Machine-learning estimates, not calculations

Al2O3 in C2/m, scandium migration by the interstitial mechanism, θ-phase, charge +3 | surrogate HSE06 | kinetic barrier to long-range diffusion 1.1 eV
TiN in Fm-3m, vacancy-mediated B_N (V_N partner), rock-salt | ML-estimated r2SCAN | activation energy for migration 3.95 eV
ZnSe, Au atom at an interstitial site in charge state +1, zinc-blende | surrogate r2SCAN | migration energy 0.45 eV
cuprite Cu2O, Zr atom at an interstitial site, q = 0 | estimated r2SCAN | energy barrier for diffusion (excluding formation) 0.56 eV
GaSb, Ca in interstitial configuration in the +2 charge state, zinc-blende | ML-predicted r2SCAN | rate-limiting migration barrier 1.28 eV
wurtzite AlN, +3 state of Ru on interstitial sites | ML-predicted r2SCAN | long-range migration barrier 2.55 eV
BN in F-43m, interstitial Be atom with charge +2, zinc-blende | surrogate HSE06 | energy barrier for diffusion (excluding formation) 1.58 eV
ZnO in P63mc, B migration by the vacancy mechanism, wurtzite, on Zn's site, paired with a vacancy of Zn, charge -1 | ML-estimated r2SCAN | kinetic barrier to long-range diffusion 2.04 eV
Si in Fd-3m, -1 state of vacancy-assisted Y on Si sites (with V_Si), diamond-cubic | ML-r2SCAN | energy barrier for diffusion (excluding formation) 2.17 eV
TiO2 in P42/mnm, fluorine migration by the vacancy mechanism, rutile, on O's site, paired with a vacancy of O, charge +1 | ML-r2SCAN | migration barrier 1.8 eV
rock-salt MgO, Mn on interstitial sites in the +3 charge state | surrogate HSE06 | migration energy 0.96 eV
monoclinic zirconium oxide in P2$_1$/c, vanadium interstitial migration, 2+ charge state | estimated r2SCAN | migration barrier 2.76 eV
LaAlO3, +1 state of the interstitial W atom, rhombohedral | estimated r2SCAN | migration enthalpy 1.68 eV
HfO2, As_O-V_O pair carrying total charge -1, polar orthorhombic | estimated HSE06 | migration energy 3.17 eV
zinc-blende InP, Ni in interstitial configuration with charge +2 | surrogate HSE06 | kinetic barrier to long-range diffusion 1.01 eV
NiSi, Sb_Ni–V_Ni complex, orthorhombic | estimated r2SCAN | migration barrier 2.5 eV